Rough figures, taken from calculations and perturbed at random.

This section concerns Zr on Al's site next to Zr on Al's site in wurtzite AlN (P63mc), whose E_bind (positive means attraction) for (Zr(Al)–Zr(Al))•• formed from Zr(Al)• + Zr(Al)• in approximate PBE0 is about -0.58 eV.
In approximate hybrid DFT (HSE06), the E_bind (positive means attraction) for Fermi level in the middle of the gap associated with a vacancy–O defect pair (v(P)–O(P)) in cubic gallium phosphide (remark: the host may rearrange around O_P–v_P(0); O_P–v_P can rearrange into a lower defect; v_P can rearrange into a lower defect) is about 0.8 eV.
In the approximate DFT (r2SCAN) description of an Y–Y defect pair (Y(Al)–Y(Al)) in α-alumina (R-3c), the E_bind (positive means attraction) for (Y(Al)–Y(Al))• formed from Y(Al)× + Y(Al)• is 0.51 eV.
For the E_bind (positive means attraction) for (Al(Hf)–Ti(Hf))′′′ formed from Al(Hf)′ + Ti(Hf)′′ of a Ti–Al defect pair (Ti(Hf)–Al(Hf)) in m-hafnium oxide, approximate DFT (r2SCAN) yields 0.0 eV.
The approximate PBE0 E_bind (positive means attraction) for (N(O)–N(O))′′ formed from N(O)′ + N(O)′ for a N–N defect pair (N(O)–N(O)) in IGZO (P2/m, alloy with ordered site occupancy) is -0.1 eV.
The approximate hybrid DFT (HSE06) number for the E_bind (positive means attraction) for (C(O)–Cu(i))′ formed from C(O)′′ + Cu(i)• of a Cu–C defect pair (Cu(i)–C(O)) in alpha-quartz silica is about 3.50 eV.
Modelling a vacancy–C defect pair (v(O)–C(O)) in monoclinic zirconia (P2_1/c) with approximate PBE0, one finds that the E_bind (positive means attraction) for (C(O)–v(O))′ formed from C(O)′′ + v(O)• is about 0.87 eV.
Here the E_bind (positive means attraction) for Fermi level at the valence band maximum for F on O's site next to interstitial H in Si2N2O (Cmc21) is given by approximate hybrid DFT (HSE06) as about -0.57 eV.
Within approximate hybrid DFT (HSE06), the E_bind (positive means attraction) for (Y(Zr)–H(i))× formed from Y(Zr)′ + H(i)• for a H–Y defect pair (H(i)–Y(Zr)) in m-zirconia comes to about 0.2 eV.
If approximate hybrid DFT (HSE06) is used for a carbon divacancy (v(C)–v(C)) in 3C-silicon carbide, the resulting E_bind (positive means attraction) for (v(C)–v(C))•• formed from v(C)• + v(C)• is 1.21 eV.
Using approximate DFT (r2SCAN), we find that the E_bind (positive means attraction) for (Mg(Si)–Mg(Si))′′′ formed from Mg(Si)′′ + Mg(Si)′ for a Mg–Mg defect pair (Mg(Si)–Mg(Si)) in β-silicon nitride is about -0.65 eV.
When Na on Sr's site next to a vacancy of O in tetragonal SrTiO3 (I4/mcm) (remark: sensitive to the host's soft mode; the perfect host can distort, which the reference lacks) is treated with approximate hybrid DFT (HSE06), the E_bind (positive means attraction) for Fermi level at the conduction band minimum is -0.14 eV.
The entry for C on B's site next to interstitial H in h-BN (P63/mmc) records the approximate hybrid DFT (HSE06) E_bind (positive means attraction) for Fermi level in the middle of the gap as about 1.7 eV.
The approximate PBE0 result for the E_bind (positive means attraction) for (W(Hf)–v(Hf))• formed from W(Hf)•• + v(Hf)′ of W on Hf's site next to a vacancy of Hf in HfZrO4 (Pc, an ordered alloy) (remark: the host may rearrange around W_Hf–v_Hf(+1); W_Hf–v_Hf can rearrange into a lower defect; the host may rearrange around v_Hf(-1); v_Hf can rearrange into a lower defect; a level of W_Hf–v_Hf may be missing) is about 1.2 eV.
For a system consisting of a Si–B defect pair (Si(C)–B(C)) in 4H-silicon carbide, the approximate hybrid DFT (HSE06) E_bind (positive means attraction) for (B(C)–Si(C))• formed from B(C)× + Si(C)• is about 1.55 eV.
The E_bind (positive means attraction) for (Mg(Zn)–O(i))• formed from Mg(Zn)× + O(i)• obtained with approximate DFT (r2SCAN) for an O–Mg defect pair (O(i)–Mg(Zn)) in IGZO (P2/m, alloy with ordered site occupancy) is about -0.17 eV.
For a vacancy–Hf defect pair (v(Si)–Hf(Si)) in beta-silicon nitride (remark: the host may rearrange around Hf_Si–v_Si(-2); Hf_Si–v_Si can rearrange into a lower defect; v_Si can rearrange into a lower defect), approximate hybrid DFT (HSE06) gives the E_bind (positive means attraction) for (Hf(Si)–v(Si))′′ formed from Hf(Si)× + v(Si)′′ as about 1.5 eV.
